# Properties predicted by machine learning for real and hypothetical materials (not simulated directly)

With ML-DFT-r2SCAN, we obtain for ZrRh4Zn3 (space group P4/mmm) a colour CIELAB (L*) of 77.5.
Calculations on In4Ge8Pd7Pt2 (space group P-3m1) with ML-DFT-r2SCAN yield a colour CIELAB (L*) of 82.4.
Calculations on LaIr4In6 (space group I-42m) with ML-DFT-r2SCAN yield a colour CIELAB (L*) of 73.2.
With ML-DFT-r2SCAN, we obtain for ReOs6Ir (space group Pmm2) a colour CIELAB (L*) of 79.6.
Calculations on BaGe2Zn4 (space group Cmmm) with ML-DFT-r2SCAN yield a colour CIELAB (L*) of 80.1.
Calculations on Si3As2Ru2Se7 (space group P4/nmm) with ML-DFT-r2SCAN yield a colour CIELAB (L*) of 70.1.
With ML-DFT-r2SCAN, we obtain for La2AuSb (space group Cmcm) a colour CIELAB (L*) of 69.5.
With ML-DFT-r2SCAN, we obtain for Nb10Ga6C (space group P-31m) a colour CIELAB (L*) of 78.5.
Calculations on Mg3Rh4Au (space group P4/mmm) with ML-DFT-r2SCAN yield a colour CIELAB (L*) of 80.4.
With ML-DFT-r2SCAN, we obtain for YCrCo (space group C2/c) a colour CIELAB (L*) of 78.8.
Calculations on Sc2Au2Ga3 (space group C2/m) with ML-DFT-r2SCAN yield a colour CIELAB (L*) of 79.0.
With ML-DFT-r2SCAN, we obtain for ScLaPt10 (space group Pmmm) a colour CIELAB (L*) of 83.7.